Values estimated by a neural network for possibly hypothetical materials

Formula & Theory & Remark & VBO (ZnSe$_{0.3125}$Te$_{0.6875}$ − ZnSe) [eV] \\
\hline
ZnSe$_{0.3125}$Te$_{0.6875}$/ZnSe interface grown on In$_{0.75}$Al$_{0.25}$As(001) & ML-HSE06+SOC & this method failed a lab check & 0.5 \\